Properties predicted by machine learning for possibly hypothetical materials:

Within ML-DD-RSH-CAM, N replacing O in lead(II) oxide in P4/nmm (remark: further charges may be stable) is found to have a (+/0) defect level above the top of the valence band of 0.7 eV.
Within ML-HSE06, Gd replacing Ca in CaB2C2 in I4/mcm (remark: further charges may be stable; 4f levels left out) is found to have a (+/0) defect level above the top of the valence band of 1.0 eV.
A H interstitial defect in rhodium(III) oxide(II) was studied in ML-HSE06 (remark: further charges may be stable), where its (+/0) defect level above the top of the valence band equals 2.0 eV.
F replacing O in Y3ONS2 in C2/m was studied in ML-HSE06 (remark: further charges may be stable), where its (+/0) defect level above the top of the valence band equals 3.2 eV.
Within ML-HSE06, La replacing Ba in BaNiGeMo2SO12 in P-1 (remark: further charges may be stable) is found to have a (+/0) defect level above the top of the valence band of 2.5 eV.
Within ML-r2SCAN with HSE06 band edges, Pr replacing Pt in PtK2Se2 in Cmc21 (remark: further charges may be stable; 4f levels left out) is found to have a (+/0) defect level above the top of the valence band of 1.5 eV.
Within ML-HSE06, a native Ac interstitial in AcAgS2 in Pna21 (remark: further charges may be stable) is found to have a (+/0) defect level above the top of the valence band of 2.4 eV.
Si on Ga's site in Ag2MgZn3Ga2S8 in P1 was studied in ML-HSE06 (remark: further charges may be stable), where its (+/0) defect level above the top of the valence band equals 2.9 eV.